Learned estimates of DFT results:

ML-r2SCAN gives tetragonal Fe3Zn [P4/mmm] a plasma frequency ω_p of 5.83 eV. ML-r2SCAN predicts that orthorhombic Y2Ru4IrB4 [Fmmm] has a plasma frequency ω_p of 3.23 eV. ML-r2SCAN gives Ba4SrAl8Ga8Au7 [R-3m] a plasma frequency ω_p of 3.49 eV. ML-r2SCAN predicts that orthorhombic V3OB5 [Cmcm] has a r2SCAN plasma frequency of 3.57 eV. ML-r2SCAN gives Ba3RuPd [P-1] a plasma frequency ω_p of 1.57 eV. ML-r2SCAN gives hexagonal ThMnAl [P-62m] a plasma frequency ω_p of 2.15 eV. ML-r2SCAN predicts that SrPt2Al5 [Immm] has a plasma frequency ω_p of 4.91 eV. ML-r2SCAN gives CaNi12 [I4/mmm] a plasma frequency ω_p of 4.05 eV.